Estimated by a model fitted to DFT

Calculations on the cubic LaTe(100)/rhombohedral Ga2O3(01-12) interface with estimated r2SCAN+rVV10 (remark: this method failed a lab check: work of separation) yield a work of separation of 1.5 J m⁻².

With estimated r2SCAN+rVV10, we obtain for the tetragonal TiH2(112)/cubic YNiBi(100) interface (remark: this method failed a lab check: work of separation) a work of separation of 2.1 J m⁻².

Calculations on the orthorhombic Cu2GeTe3(101)/hexagonal YGa2(11-20) interface with estimated r2SCAN+rVV10 yield a work of separation of 1.7 J m⁻².

Calculations on the body-centered tetragonal In(101)/trigonal BaMg2As2(0001) interface with estimated r2SCAN+rVV10 (remark: this method failed a lab check: work of separation) yield a work of separation of 0.8 J m⁻².

With estimated r2SCAN+rVV10, we obtain for the orthorhombic Ta3S2(010)/δ-Ni2Si(001) interface a work of separation of 1.1 J m⁻².

With estimated r2SCAN+rVV10, we obtain for the orthorhombic CuTe(001)/cubic Ge(100) interface (remark: this method failed a lab check: work of separation) a work of separation of 0.6 J m⁻².

Calculations on the hexagonal ZnO(10-10)/rhombohedral CdCl2(0001) interface with estimated r2SCAN+rVV10 yield a work of separation of 0.3 J m⁻².

With estimated r2SCAN+rVV10, we obtain for W(110) on a Sr-terminated SrSnO3(010) substrate (remark: this method failed a lab check: a work of adhesion's change between two substrates) a work of separation of 1.3 J m⁻².

Calculations on the hexagonal BaNiO3(11-20)/NaCl-type LuN(100) interface with estimated r2SCAN+rVV10 yield a work of separation of 1.4 J m⁻².

With estimated r2SCAN+rVV10, we obtain for K(110) on a SrSnO3(001) substrate (remark: this method failed a lab check: a work of adhesion's change between two substrates) a work of separation of 1.4 J m⁻².

With estimated r2SCAN+rVV10, we obtain for the rutile IrO2(100)/tetragonal CuGaSe2(110) interface (remark: this method failed a lab check: work of separation) a work of separation of 1.4 J m⁻².

Calculations on the half-Heusler TmNiSb(110)/half-Heusler YNiSb(100) interface with estimated r2SCAN+rVV10 yield a work of separation of 2.1 J m⁻².

Calculations on the orthorhombic ZrPtGe(001)/monoclinic MgGeO3(11-1) interface with estimated r2SCAN+rVV10 (remark: this method failed a lab check: work of separation) yield a work of separation of 1.9 J m⁻².

With estimated r2SCAN+rVV10, we obtain for the orthorhombic YGe3(010)/L12 NbIr3(111) interface a work of separation of 4 J m⁻².

Calculations on NiAl(110) on a W2C(111) substrate with estimated r2SCAN+rVV10 (remark: this method has passed no lab check, and failed one on pairs that react) yield a work of separation of 3.1 J m⁻².

Calculations on C2/m CuAl(11-2) on P63/mmc Dy(10-11) with estimated r2SCAN+rVV10 yield a work of separation of 2.8 J m⁻².

With estimated r2SCAN+rVV10, we obtain for the trigonal HfTe2(0001)/monoclinic TiS3(001) interface (remark: this method failed a lab check: work of separation) a work of separation of 0.3 J m⁻².

With estimated r2SCAN+rVV10, we obtain for the α-Al(100)/tetragonal ZrSiSe(001) interface a work of separation of 0.5 J m⁻².

Calculations on Y(0001) on W-ended W2B(001) (CuAl2 structure) with estimated r2SCAN+rVV10 (remark: this method has passed no lab check, and failed one on pairs that react) yield a work of separation of 3.6 J m⁻².

Calculations on Nb(110) on a ZrN(110) substrate with estimated r2SCAN+rVV10 (remark: this method has passed no lab check, and failed one on pairs that react) yield a work of separation of 3.8 J m⁻².

Calculations on Fm-3m ThGe(100) on P63mc CdSe(10-10) with estimated r2SCAN+rVV10 (remark: this method failed a lab check: work of separation) yield a work of separation of 0.9 J m⁻².

With estimated r2SCAN+rVV10, we obtain for the cubic MgAu(110)/hexagonal TaB2(10-12) interface a work of separation of 2.4 J m⁻².

With estimated r2SCAN+rVV10, we obtain for the TaN(10-11) (P-62m)/tetragonal Hf3Ge2(110) interface a work of separation of 3.5 J m⁻².

With estimated r2SCAN+rVV10, we obtain for the C15 YRh2(111)/TaN(10-10) (P-62m) interface a work of separation of 4.2 J m⁻².

With estimated r2SCAN+rVV10, we obtain for the orthorhombic CaAg(111)/rock-salt MgO(100) interface (remark: this method failed a lab check: work of separation) a work of separation of 0.5 J m⁻².

Calculations on the trigonal CaI2(0001)/hexagonal ZnS(0001)B interface with estimated r2SCAN+rVV10 yield a work of separation of 0.2 J m⁻².

With estimated r2SCAN+rVV10, we obtain for the hexagonal TiB2(0001)/tetragonal ZnCN2(110) interface (remark: this method failed a lab check: work of separation) a work of separation of 2.5 J m⁻².

With estimated r2SCAN+rVV10, we obtain for the cubic ZnGa2O4(110)/half-Heusler LiAlSi(110) interface a work of separation of 2 J m⁻².

Calculations on the C15 MgCu2(110)/bcc V(110) interface with estimated r2SCAN+rVV10 yield a work of separation of 3.6 J m⁻².

Calculations on Ce(111) on a SrHfO3(001) substrate with estimated r2SCAN+rVV10 (remark: this method failed a lab check: a work of adhesion's change between two substrates) yield a work of separation of 1.7 J m⁻².

With estimated r2SCAN+rVV10, we obtain for the L10 MnPt(001)/cubic Yb(100) interface a work of separation of 2.7 J m⁻².

With estimated r2SCAN+rVV10, we obtain for Fd-3m LiGa(100) on Pm-3n Nb3Te(110) a work of separation of 3.3 J m⁻².